Values estimated by a neural network for real and hypothetical materials (not first-principles results).

formula & space group & case & theory & remark & result \\
\hline
YZn11 & I41/amd & (110) surface & ML-r2SCAN meta-GGA & - & work function φ 4.18 eV \\
BP(110) (F-43m)/Ho2O2Se(0001) (P-3m1) heterojunction, lattice match 2 & - & - & ML-r2SCAN+rVV10 with HSE06 band edges & 4f levels left out & VBM of the film relative to the substrate 0.67 eV \\
Sb(0001) on top of YF3(010) (β-YF3 type) & - & - & ML-r2SCAN+rVV10 with HSE06 band edges & - & n-type barrier height 3.97 eV \\
TeO2(100) (P41212)/CuBSe2(101) (I-42d) heterojunction & - & - & ML-r2SCAN+rVV10 with HSE06 band edges & - & VBM of the film relative to the substrate -2.09 eV \\
Ca5V3O12F & P63/m & (0001) surface, from the bulk band edges & ML-HSE06 hybrid DFT & - & ionization potential (IP) 7.60 eV \\
Cs5InSe4(011) slab & P21/c, monoclinic & - & ML-r2SCAN+rVV10 & - & ionization potential (IP) 3.17 eV \\
CaGa3 & I4/mmm, tetragonal & Ga–Ca antisite pair, charge: 0 & ML-r2SCAN meta-GGA & - & formation energy of a close antisite pair 1.97 eV \\
LaAl0.75Sc0.25O3/PbSnO3 heterostructure, pseudomorphic on NaNbO3(001) & - & - & an ML model of a dielectric-dependent hybrid + SOC & this method failed a lab check & CBM of the second layer relative to the first layer -2.30 eV \\